ML-r²SCAN gives Rb2BaCd2S4 (space group C2, No. 5) a r²SCAN energy gap without spin-orbit interaction of 2.36 eV.